Learned estimates of DFT results (not calculations).

ML-r2SCAN and r2SCAN+rVV10 predicts that In2SiSeS2 (C2/m) has an ε_inf of 8.4.